# Estimates from a network trained on simulations for known or invented materials

When orthorhombic LaInS3 (space group #62) is calculated with ML-r2SCAN meta-GGA, the electron Fröhlich coupling constant is 1.4.
When orthorhombic Ti2NbPt3 (space group #74) is calculated with ML-r2SCAN meta-GGA, the 700–1350 nm absorption cross section per volume of a sphere in water in the small-particle limit is 3.9 μm²/μm³.
When F-43m SiC (100) grown on Pnma WO3 (100) is calculated with ML-r2SCAN+rVV10, the closest atomic contact across the interface is 1.6 angstrom.
We ran ML-r2SCAN meta-GGA on Tm3MgBi8Rh6 (space group Im-3m) and found that its ε_2^inter(3 eV) is 15.
We ran ML-r2SCAN+SOC on orthorhombic K4BaH6 (space group #63) and found that its conduction-band spin splitting Δ_c is 0 meV.
We ran ML-r2SCAN+rVV10 on orthorhombic La2ZrTe5 (space group #62) and found that its estimated E_g (direct) is 0.6 eV.
When Fddd TiGe2 (111) grown on P6/mmm SrAg5 (0001) is calculated with ML-r2SCAN+rVV10, the work function of TiGe2 minus that of SrAg5 is 0.6 eV.
We ran ML-r2SCAN meta-GGA on cubic TlTi6Te8 (space group #216) and found that its ε_2^inter(2 eV) is 10.